# Values estimated by a neural network for materials that may not exist (not simulated directly)

We ran ML-r2SCAN+U on K$_2$MnBr$_6$ in Fm$\bar{3}$m and found that its vibrational free energy (100 K) is 9.6 meV/atom.